Machine-learning estimates, not calculations

Crystal  Symmetry  System  Theory  Binding energy (positive if they attract) (Al_Zr(-1) + Be_i(0) → Al_Zr–Be_i(-1)) [eV]
HfZrO4  Pc  Al_Zr-Be_i complex, an ordered alloy  ML-HSE06  0.55